Surrogate-model predictions

With ML-estimated r2SCAN+rVV10, we obtain for Pd3Te2(021) [Cmcm] on PaAs2(001) [P4/nmm] a work of separation W_sep of 1.48 J m-2.
With ML-estimated r2SCAN+rVV10, we obtain for HfS3(001) [P21/m] on ZnSnF6(01-12) [R-3] a work of separation W_sep of 0.19 J m-2.